{"formula": "ScBi₇N₈", "sg": "P1", "xc": "ML-DFT (r2SCAN)", "K_0 [GPa]": 38}
{"formula": "interface of β-(In₀.₂₅Ga₀.₇₅)₂O₃ with β-(In₀.₁₂₅Ga₀.₈₇₅)₂O₃ on a (001) β-Al₁.₂₅In₀.₂₅Ga₀.₅O₃ substrate", "xc": "an ML model of a dielectric-dependent hybrid+SOC", "remark": "this method failed a lab check", "CBM of β-In₀.₂₅Ga₁.₇₅O₃ relative to β-In₀.₅Ga₁.₅O₃ [eV]": 0.2}
{"formula": "In0.5Ga0.5As0.8125P0.1875/Al0.0625Ga0.9375As0.0625Sb0.9375 on GaAs(001)", "xc": "ML-HSE06+SOC", "remark": "this method failed a lab check", "VBM of In₀.₅Ga₀.₅As₀.₈₁₂₅P₀.₁₈₇₅ relative to Al₀.₀₆₂₅Ga₀.₉₃₇₅As₀.₀₆₂₅Sb₀.₉₃₇₅ [eV]": -1.0}
{"formula": "Sr₂Ca₇B₂N₈", "sg": "P-1", "xc": "ML-r²SCAN, without spin-orbit coupling, over all directions", "conduction-band effective mass [m0]": 0.4}